| formula | space group | case | functional | remark | donor level (1+/0) above Ev [eV] |
|---|---|---|---|---|---|
| monoclinic Sr3Si8P14 | P21/c | strontium vacancy | ML-r2SCAN with HSE06 band edges | further charges may be stable | 0.10 |